Cs2NaAsCl6 (space group Fm-3m) by ML-r2SCAN+rVV10 -> hole mass 2.4 m_e
monoclinic CdC<sub>6</sub>Te<sub>4</sub>Cl<sub>2</sub>·3H<sub>2</sub>O (space group C2/c) by ML-r2SCAN+rVV10 -> hole mass 1.2 m_e
monoclinic strontium zinc fluoride SrZnF<sub>4</sub> (space group P2<sub>1</sub>/c) by ML-r2SCAN -> hole mass 6 m_e
monoclinic Ba<sub>3</sub>Sc<sub>2</sub>Ge<sub>3</sub>O<sub>12</sub> (space group P2<sub>1</sub>/m) by ML-r2SCAN -> hole mass 6 m_e
trigonal Ca<sub>3</sub>In<sub>3</sub>SbSi<sub>2</sub>O<sub>14</sub> (space group P321) by ML-r2SCAN -> hole mass 7 m_e
triclinic barium niobium oxide Ba<sub>7</sub>Nb<sub>3</sub>O<sub>15</sub> (space group P1) by ML-r2SCAN -> hole mass 12 m_e
monoclinic cesium sodium protactinium oxide Cs<sub>2</sub>NaPaO<sub>4</sub> (space group P2<sub>1</sub>) by ML-r2SCAN -> hole mass 4 m_e
rhombohedral Na<sub>2</sub>ZrTeO<sub>6</sub> (space group R3) by ML-r2SCAN -> hole mass 10 m_e